Estimates, from a fitted model

Columns: ML-estimated lattice constant a [nm]; ML-estimated shear modulus [GPa]; ML-estimated enthalpy of formation [eV atom⁻¹]; ML-estimated linear thermal expansion coefficient [10⁻⁶/K]
P4$_{2}$/mmc SrNiN 0.3669, 46.8, -0.65, 13.1
P6/mmm YAl$_{2}$PIr$_{2}$ 0.712, 64, -1.05, 8.5
P4/mbm Dy$_{9}$Fe$_{2}$Ge$_{8}$Ru$_{18}$ 0.845, 74, -0.54, 9.5
P63/mmc Li4Te 0.5073, 16.6, -0.78, 33.7
P3121 KGdH2S2O9 0.708, 21.2, -2.09, 18.5
P63/mmc Ti0.92Al0.08 0.6265, 47.7, -0.10, 9.8
R$\bar{3}$m Mn$_{0.64}$Pb$_{0.16}$Bi$_{2.16}$Te$_{0.8}$S$_{3.2}$ 0.4154, 21.0, -0.42, 14.2
Fm3̄m F₆GaKRb₂ 0.872, 19.3, -3.09, 25.9